Machine-learning estimates, not calculations

With surrogate r2SCAN+rVV10, we obtain for C2/m Ni3Sn4(100) on R-3m KTbS2(0001) (remark: this method failed a lab check: work of separation) an interfacial work of separation of 0.4 J/m2.

Calculations on P63/mmc Ti2GaC(0001) on P63/mcm Hf5Si3(10-10) with surrogate r2SCAN+rVV10 yield an interfacial work of separation of 4.3 J/m2.

Calculations on the C-ended Ti3AlC (001) (antiperovskite type)/Ba (110) interface with surrogate r2SCAN+rVV10 (remark: this method has passed no lab check, and failed one on pairs that react) yield an interfacial work of separation of 1.5 J/m2.

Calculations on a Fm-3m NiSi2 (111)/Im-3m Cs (110) stack with surrogate r2SCAN+rVV10 yield an interfacial work of separation of 1 J/m2.

With surrogate r2SCAN+rVV10, we obtain for a C2/m NbSb2 (10-1)/I4_1/amd GdVO4 (100) stack (remark: this method failed a lab check: work of separation) an interfacial work of separation of 0.4 J/m2.

With surrogate r2SCAN+rVV10, we obtain for the PtSi (210) (MnP type)/Os (0001) interface (remark: this method has passed no lab check, and failed one on pairs that react) an interfacial work of separation of 3.7 J/m2.

Calculations on a P-3m1 PdTe2 (0001)/Cmm2 V2MoO8 (010) stack with surrogate r2SCAN+rVV10 (remark: this method failed a lab check: work of separation) yield an interfacial work of separation of 0.4 J/m2.

With surrogate r2SCAN+rVV10, we obtain for a Pm-3m TiIr3 (100)/Fm-3m Ag (100) stack an interfacial work of separation of 3.4 J/m2.